Estimated by a model fitted to DFT

- β-Si3N4, interstitial O immediately neighbouring Ga on the Si sublattice: ML-HSE06 energy released by the reaction Ga_Si(-1) + O_i(0) → Ga_Si–O_i(-1) 0.06 eV
- bulk hexagonal BN, F on N's site next to Si on N's site: ML-estimated HSE06 binding energy when E_F lies at the valence band's top -1.16 eV
- zinc-blende InP, single La atom replacing In immediately neighbouring one B atom in place of a host In atom: ML-predicted HSE06 binding energy (positive if they attract) (B_In(0) + La_In(0) → B_In–La_In(0)) 0.25 eV
- alpha-Al2O3, Be on Al's site next to Ge on Al's site: ML-HSE06 binding energy (positive if they attract) (between neutral defects) 5.48 eV
- SiGe, ordered as zinc blende (the real alloy is random), Re on Ge's site next to interstitial H: ML-HSE06 neutral binding energy 1.75 eV
- zinc-blende ZnTe, complex of substitutional Al on the Zn site and Nb substituting for Zn at nearest-neighbour separation: ML-HSE06 binding energy (positive if they attract) (between neutral defects) 0.84 eV
- zincite (ZnO), extra Zn atom between lattice sites as a nearest neighbour of Li occupying one Zn site: estimated HSE06 Fermi-level-dependent binding energy at the conduction band's bottom 2.31 eV
- wurtzite AlN, oxygen substituting for nitrogen paired with a Se_N substitution: surrogate HSE06 complex binding energy with E_F at mid-gap -0.43 eV
- HfO2 (Pca21), Te-on-O substitution and Sr on the Hf sublattice on neighbouring sites: ML-estimated HSE06 binding energy of the neutral pair 3.06 eV
- wurtzite GaN, first-neighbour pair formed by I at a site normally held by N and a vacancy on the N sublattice: estimated HSE06 pair binding energy (I_N(0) + v_N(+1) → I_N–v_N(+1)) 1.64 eV
- α-quartz SiO2 (P3221), F_O-O_i complex: ML-predicted HSE06 binding energy (attraction positive) for F_O(+1) + O_i(-1) → F_O–O_i(0) 3.35 eV
- c-Si, B on Si's site next to interstitial Li: estimated HSE06 binding energy at E_F = the conduction band's bottom 0.34 eV
- InGaZnO4 (P2/m), Zn substituting for O directly beside substitutional B on the Ga site, an ordered alloy: ML-estimated HSE06 binding energy of the complex formed via B_Ga(0) + Zn_O(+4) → B_Ga–Zn_O(+4) 1.68 eV
- bixbyite In2O3, Cu at a site normally held by In with a single F atom replacing O as its nearest neighbour: estimated HSE06 energy released by the reaction Cu_In(0) + F_O(+1) → Cu_In–F_O(+1) 0.41 eV
- zinc-blende AlAs, Ga at a site normally held by Al adjacent to substitutional Ba on the Al site: surrogate HSE06 equilibrium binding energy at the valence band's top 0.16 eV
- diamond-cubic Ge (Fd-3m), first-neighbour pair formed by substitutional P on the Ge site and N occupying one Ge site: estimated HSE06 reaction energy gain for N_Ge(-1) + P_Ge(+1) → N_Ge–P_Ge(0) 1.1 eV
- rhombohedral LaAlO3 (R-3c), S on O's site next to interstitial Na: ML-predicted HSE06 complex binding energy, S_O(0) + Na_i(+1) → S_O–Na_i(+1) 0.16 eV
- baddeleyite (ZrO2), nearest-neighbor pair of a nitrogen interstitial and iron in place of one zirconium atom: surrogate HSE06 association energy for Fe_Zr(-1) + N_i(-1) → Fe_Zr–N_i(-2) 0.24 eV
- tungstenite (WS2) (P63/mmc), F-on-S substitution paired with the N-on-S substitution at nearest-neighbour distance: surrogate HSE06 defect-pair binding energy for F_S(0) + N_S(-1) → F_S–N_S(-1) 0.34 eV
- HfZrO4 (Pc), Al-on-Zr substitution paired with a single Ge atom replacing Zr at nearest-neighbour distance, an ordered alloy: ML-predicted HSE06 energy lowering upon pairing, Al_Zr(-1) + Ge_Zr(-2) → Al_Zr–Ge_Zr(-3) 0.14 eV
- CaF2 (Fm-3m), nearest-neighbour pair of one O atom in place of a host F atom and Al occupying one Ca site: ML-HSE06 binding energy for Al_Ca(+1) + O_F(-1) → Al_Ca–O_F(0) 1.42 eV
- anatase TiO2 (I41/amd), B atom occupying a Ti site beside an As_Ti substitution: estimated HSE06 binding energy (positive if they attract) (Fermi level at the conduction band's bottom) 0.36 eV
- cubic Sc2O3, Na_Sc-V_Sc pair: ML-HSE06 pair binding energy (Na_Sc(-1) + v_Sc(0) → Na_Sc–v_Sc(-1)) 1.29 eV
- rutile GeO2, first-neighbour pair formed by the Ti_Ge substitutional defect and one Ni atom in an interstitial position: estimated HSE06 binding energy (positive if they attract) (Ti_Ge(0) + Ni_i(0) → Ti_Ge–Ni_i(0)) 0.22 eV